These calculated values have been blurred a little, so none is exact.

The charge-state transition level (0/2-) referenced to the VBM obtained with approximate hybrid DFT (HSE06) for $\mathrm{Si_{Sb}}$-$\mathrm{V_{Sb}}$ in GaSb-I (remark: Si_Sb–v_Sb(-2) can rearrange into a lower defect; the host may rearrange around Si_Sb–v_Sb(-2); Si_Sb–v_Sb can rearrange into a lower defect) is about 0.03 eV.
As for P on Te's site next to P on Te's site in zinc-blende CdTe (F-43m) (remark: a lower state of P_Te–P_Te(+1) may be missing), the charge-state transition level (+/2-) referenced to the VBM with approximate hybrid DFT (HSE06) comes out at 0.51 eV.
If approximate hybrid DFT (HSE06) is used for $\mathrm{O_{i}}$ in corundum (Al$_2$O$_3$), the resulting charge-state transition level (+/0) referenced to the VBM is 1.04 eV.
With the approximate DFT (r2SCAN) functional, the charge-state transition level (0/-) referenced to the VBM for Al on Sc's site next to N on O's site in cubic Sc2O3 (Ia-3) works out to 2.03 eV.
For Nb on Zr's site next to a vacancy of Zr in monoclinic ZrO2 (P21/c) (remark: the host may rearrange around Nb_Zr–v_Zr(0)), the charge-state transition level (0/3-) referenced to the VBM expected from approximate DFT (r2SCAN) is about 1.3 eV.
The short answer is that the approximate PBE0 charge-state transition level (2+/+) referenced to the VBM for N on O's site next to Zn on Ga's site in β-Ga2O3 (C2/m) (remark: N_O–Zn_Ga(+1) is lower with its parts further apart; N_O–Zn_Ga(+1) has rearranged away from the named sites; the host may rearrange around N_O–Zn_Ga(+1)) is 1.76 eV.
The approximate DFT (r2SCAN) functional places the charge-state transition level (+/0) referenced to the VBM for $\mathrm{C_{Al}}$-$\mathrm{Si_{Al}}$ in sapphire (Al$_2$O$_3$) at 3.64 eV.
Applied to Cl on O's site next to interstitial H in monoclinic ZrO2 (P21/c), approximate PBE0 gives the charge-state transition level (2+/0) referenced to the VBM as about 3.86 eV.
For $\mathrm{Mg_{Hf}}$ in monoclinic HfO$_2$ (#14) (remark: the host may rearrange around Mg_Hf(+1)), approximate hybrid DFT (HSE06) gives the charge-state transition level (+/0) referenced to the VBM as about 0.51 eV.
For Li on Zn's site next to W on In's site in InGaZnO4 (P2/m, an ordered alloy), approximate hybrid DFT (HSE06) gives the charge-state transition level (+/0) referenced to the VBM as about 3.19 eV.
The charge-state transition level (+/-) referenced to the VBM that approximate DFT (r2SCAN) assigns to $\mathrm{H_{i}}$ in diamond-cubic Ge (#227) is about 0.61 eV.
Our approximate DFT (r2SCAN) estimate of the charge-state transition level (+/-) referenced to the VBM for $\mathrm{H_{i}}$ in cubic Y$_2$O$_3$ is 2.93 eV.
Going by approximate DFT (r2SCAN), the charge-state transition level (0/-) referenced to the VBM for $\mathrm{V_{Be}}$-$\mathrm{V_{O}}$ in wurtzite BeO should be about 4.40 eV.
Going by approximate hybrid DFT (HSE06), the charge-state transition level (6+/5+) referenced to the VBM for $\mathrm{Ca_{La}}$-$\mathrm{N_{O}}$ in rhombohedral perovskite AlLaO$_3$ (remark: Ca_La–N_O(+6) may not be converged; Ca_La–N_O(+5) may not be converged) should be about 0.2 eV.
For $\mathrm{Si_{Zr}}$-$\mathrm{Si_{Zr}}$ in monoclinic ZrO$_2$, the approximate DFT (r2SCAN) charge-state transition level (+/0) referenced to the VBM is about 0.69 eV.
